Learned estimates of DFT results

| Formula | Method | Remark | Valence-band edge of the film above that of the substrate [eV] |
|---|---|---|---|
| Pnma SrHfO3 (001) deposited on R-3m RbTmO2 (10-14), lattice match 3 | ML-r2SCAN+rVV10 with HSE06 band edges | 4f levels left out | -0.56 |